Estimated by a model fitted to DFT

When CuGaS2(101) [I-42d]/LiCl(100) [Fm-3m] is calculated with estimated r2SCAN+rVV10, the interface separation energy is 0.24 J m-2.
When a film of Mg(0001) on LaInO3(100) (orthorhombic perovskite structure) is calculated with estimated r2SCAN+rVV10 (remark: this method failed a lab check: a work of adhesion's change between two substrates), the work of interfacial separation per unit area is 1.85 J m-2.
When AuSn(0001) [P63/mmc]/TaSb2(20-1) [C2/m] is calculated with estimated r2SCAN+rVV10, the interface separation energy is 1.52 J m-2.
When RbN3(100) [I4/mcm]/MgTe(10-10) [P63mc] is calculated with estimated r2SCAN+rVV10, the interface separation energy is 0.45 J m-2.
We ran estimated r2SCAN+rVV10 on TbHg(100) [Pm-3m]/BaNb7O9(001) [P4/mmm] and found that its interface separation energy is 2.19 J m-2.
When SrS2(100) [I4/mcm]/Ge(100) [Fd-3m] is calculated with estimated r2SCAN+rVV10, the interface separation energy is 0.98 J m-2.
When BaCeO3(010) [Pnma]/ZnAl2Te4(100) [I-4] is calculated with estimated r2SCAN+rVV10, the interface separation energy is 0.47 J m-2.
We ran estimated r2SCAN+rVV10 on Nb3B2(110) [P4/mbm]/Ag3Sn(021) [Pmmn] and found that its interface separation energy is 2.96 J m-2.
When Zr5Te4(110) [I4/m]/Co2FeAl(100) [Fm-3m] is calculated with estimated r2SCAN+rVV10, the interface separation energy is 2.14 J m-2.
When VH2(111) [Fm-3m]/GaSe(0001) [P-6m2] is calculated with estimated r2SCAN+rVV10 (remark: this method failed a lab check: work of separation), the interface separation energy is 0.24 J m-2.
We ran estimated r2SCAN+rVV10 on CoB(001) [Pnma]/LaNi2(111) [Fd-3m] and found that its interface separation energy is 3.53 J m-2.
When W2B(001) [I4/mcm]/Co2FeAl(100) [Fm-3m] is calculated with estimated r2SCAN+rVV10, the interface separation energy is 6.09 J m-2.
We ran estimated r2SCAN+rVV10 on Ta3AlC2(0001) [P63/mmc]/NbN(100) [Fm-3m] and found that its interface separation energy is 3.2 J m-2.
We ran estimated r2SCAN+rVV10 on Mo5Ge3(101) [I4/mcm]/SnO2(101) [P42/mnm] (remark: this method failed a lab check: work of separation) and found that its interface separation energy is 2.85 J m-2.
When a film of In(101) on CaWO4(112) (scheelite structure) is calculated with estimated r2SCAN+rVV10 (remark: this method failed a lab check: a work of adhesion's change between two substrates), the work of interfacial separation per unit area is 0.43 J m-2.
When Pd(100) [Fm-3m]/SrSnO3(001) [Pnma] is calculated with estimated r2SCAN+rVV10 (remark: this method failed a lab check: work of separation), the interface separation energy is 1.76 J m-2.
We ran estimated r2SCAN+rVV10 on NdMg2(110) [Fd-3m]/C(0001) [P63/mmc] and found that its interface separation energy is 0.83 J m-2.
We ran estimated r2SCAN+rVV10 on Ta5B6(010) [Cmmm]/CdS(11-20) [P63mc] (remark: this method failed a lab check: work of separation) and found that its interface separation energy is 1.28 J m-2.
We ran estimated r2SCAN+rVV10 on K(111) [Im-3m]/YNi2(111) [Fd-3m] and found that its interface separation energy is 0.83 J m-2.
When Fd-3m PrPt2(110) on Pnma PtGe(101) is calculated with estimated r2SCAN+rVV10, the interface separation energy is 2.92 J m-2.
When P4/mmm NbRu(101) on P42/mnm MoO2(100) is calculated with estimated r2SCAN+rVV10, the interface separation energy is 2.61 J m-2.
When HoTe(100) [Fm-3m]/Hf(10-11) [P63/mmc] is calculated with estimated r2SCAN+rVV10, the interface separation energy is 1.99 J m-2.
When Pt(111) on ZrSi2(001) (C49 structure) is calculated with estimated r2SCAN+rVV10 (remark: this method has passed no lab check, and failed one on pairs that react), the work of interfacial separation per unit area is 4.59 J m-2.
When MgAu(110) [Pm-3m]/Cu6Sn5(001) [C2/c] is calculated with estimated r2SCAN+rVV10, the interface separation energy is 1.74 J m-2.